According to ML-r²SCAN+rVV10, 1L HfS₂ contacted by Al (111) has a unrelaxed work of separation of 0.51 J/m².
At the ML-r²SCAN+rVV10 level, 1L WSSe (Se side down) contacted by TiN (100) shows a unrelaxed work of separation of 0.55 J/m².
At the ML-r²SCAN+rVV10 level, 1L ZrNCl contacted by CoSi₂ (110) shows a unrelaxed work of separation of 0.26 J/m².
According to ML-r²SCAN+rVV10, 1L PdSe₂ contacted by CoSi₂ (110) has a unrelaxed work of separation of 2.53 J/m².
At the ML-r²SCAN+rVV10 level, monolayer phosphorene on Pt(111) shows a unrelaxed work of separation of 2.96 J/m².
At the ML-r²SCAN+rVV10 level, 1L SnSe₂ contacted by Mo (111) shows a unrelaxed work of separation of 6.47 J/m².
At the ML-r²SCAN+rVV10 level, 1L ZrSe₂ contacted by Ir (111) shows a unrelaxed work of separation of 1.40 J/m².
According to ML-r²SCAN+rVV10, monolayer BiOBr on RhTe2 has a unrelaxed work of separation of 0.23 J/m².
At the ML-r²SCAN+rVV10 level, monolayer MoSSe (Se side down) on IrTe2 shows a unrelaxed work of separation of 0.32 J/m².
At the ML-r²SCAN+rVV10 level, 1L PtSe₂ contacted by ZrN (100) shows a unrelaxed work of separation of 1.64 J/m².
According to ML-r²SCAN+rVV10, 1L WSe₂ contacted by TiS₂ has a unrelaxed work of separation of 0.31 J/m².
According to ML-r²SCAN+rVV10, 1L α-In₂Se₃ (tetrahedral In down) contacted by In (001) has a unrelaxed work of separation of 0.29 J/m².
At the ML-r²SCAN+rVV10 level, 1L BiOI contacted by Ag (111) shows a unrelaxed work of separation of 0.47 J/m².
According to ML-r²SCAN+rVV10, monolayer Bi2Te3 on PtTe has a unrelaxed work of separation of 0.31 J/m².
According to ML-r²SCAN+rVV10, 1L ZrS₃ contacted by TaC (100) has a unrelaxed work of separation of 0.85 J/m².
At the ML-r²SCAN+rVV10 level, 1L α-In₂Se₃ (tetrahedral In down) contacted by Mo (111) shows a unrelaxed work of separation of 4.82 J/m².
According to ML-r²SCAN+rVV10, monolayer ZrSe2 on CuZn(110) has a unrelaxed work of separation of 0.69 J/m².
According to ML-r²SCAN+rVV10, 1L ZrNCl contacted by Cu₃Au (111) has a unrelaxed work of separation of 0.35 J/m².
According to ML-r²SCAN+rVV10, monolayer GaS on TiN(110) has a unrelaxed work of separation of 1.87 J/m².
According to ML-r²SCAN+rVV10, monolayer MoSSe (S side down) on Cd(0001) has a unrelaxed work of separation of 0.51 J/m².
At the ML-r²SCAN+rVV10 level, monolayer MoS2 on Ru(11-20) shows a unrelaxed work of separation of 2.33 J/m².
At the ML-r²SCAN+rVV10 level, 1L α-In₂Se₃ (tetrahedral In down) contacted by Pt₃Sn (111) shows a unrelaxed work of separation of 0.49 J/m².
According to ML-r²SCAN+rVV10, 1L PtSe₂ contacted by TiC (100) has a unrelaxed work of separation of 0.65 J/m².
According to ML-r²SCAN+rVV10, 1L h-BN contacted by TiS₂ has a unrelaxed work of separation of 0.27 J/m².
At the ML-r²SCAN+rVV10 level, monolayer antimonene on NiSi2(110) shows a unrelaxed work of separation of 0.64 J/m².
According to ML-r²SCAN+rVV10, monolayer Bi2Se3 on W(110) has a unrelaxed work of separation of 4.90 J/m².
According to ML-r²SCAN+rVV10, 1L TiS₃ contacted by Cu₃Au (111) has a unrelaxed work of separation of 1.04 J/m².
At the ML-r²SCAN+rVV10 level, 1L MoTe₂ contacted by Al (110) shows a unrelaxed work of separation of 0.58 J/m².
According to ML-r²SCAN+rVV10, 1L GaSe contacted by NbSe₂ has a unrelaxed work of separation of 0.26 J/m².
According to ML-r²SCAN+rVV10, 1L ZrS₂ contacted by ZrSiTe has a unrelaxed work of separation of 0.26 J/m².
At the ML-r²SCAN+rVV10 level, 1L Sb₂Te₃ contacted by Ru (0001) shows a unrelaxed work of separation of 1.99 J/m².
At the ML-r²SCAN+rVV10 level, monolayer SnS on PdTe2 shows a unrelaxed work of separation of 0.39 J/m².